Surrogate-model predictions for possibly hypothetical materials (not simulated directly):

Task: estimate the ML-r²SCAN+rVV10 result for ZnIn2SiP4 (space group I-4).
Answer: estimated electronic band gap 1.67 eV

Q: What does ML-DFT (r2SCAN) give for orthorhombic Ba2SrH8 (space group Immm, no. 71)?
A: The estimated electronic band gap is 2.17 eV.

Q: What does ML-r²SCAN+rVV10 give for rhombohedral Ba2Lu3TeCl11 (space group R3, no. 146)?
A: The estimated electronic band gap is 4.02 eV.

Q: What does ML-DFT (r2SCAN) give for ZrPd2Nb4In (space group P4/mmm)?
A: The estimated electronic band gap is 0.00 eV.